# Learned estimates of DFT results for materials that may not exist

We ran ML-r2SCAN on the amorphous Al2O3/W3V interface, with 2 O/nm² at the interface (remark: a learned potential made the glass) and found that its work of adhesion Wad for rigid separation is 2.3 J/m2.

When the amorphous HfO2/Os3Ta interface, with 7 O/nm² at the interface is calculated with ML-r2SCAN (remark: a learned potential made the glass), the work of adhesion Wad for rigid separation is 2.7 J/m2.

When Zn3Ir on amorphous Al2O3 is calculated with ML-r2SCAN (remark: a learned potential made the glass), the work of adhesion Wad for rigid separation is 1.1 J/m2.

When largely disordered BeTi on amorphous HfO2 with 7 O/nm² between them is calculated with ML-r2SCAN (remark: a learned potential made the glass), the work of adhesion Wad for rigid separation is 3.5 J/m2.

We ran ML-r2SCAN on the amorphous SiO2/Tl3Ir interface (remark: a learned potential made the glass) and found that its work of adhesion Wad for rigid separation is 0.1 J/m2.

When the amorphous HfO2/Ni3La interface is calculated with ML-r2SCAN (remark: a learned potential made the glass), the work of adhesion Wad for rigid separation is 2.5 J/m2.

When the amorphous SiO2/Sr3Y interface is calculated with ML-r2SCAN (remark: a learned potential made the glass), the work of adhesion Wad for rigid separation is 3.3 J/m2.

We ran ML-r2SCAN on the amorphous HfO2/Sn3Pb interface (remark: a learned potential made the glass) and found that its work of adhesion Wad for rigid separation is 0.4 J/m2.

When the amorphous HfSiO4/crystalline Sc3W interface is calculated with ML-r2SCAN (remark: a learned potential made the glass), the work of adhesion Wad for rigid separation is 3.7 J/m2.

We ran ML-r2SCAN on the amorphous SiO2/crystalline ZrC interface (remark: a learned potential made the glass) and found that its work of adhesion Wad for rigid separation is 1.2 J/m2.

We ran ML-r2SCAN on the amorphous HfSiO4/Hf3Pd interface (remark: a learned potential made the glass) and found that its work of adhesion Wad for rigid separation is 2.8 J/m2.

When Hf3Rh on amorphous SiO2 is calculated with ML-r2SCAN (remark: a learned potential made the glass), the work of adhesion Wad for rigid separation is 3.0 J/m2.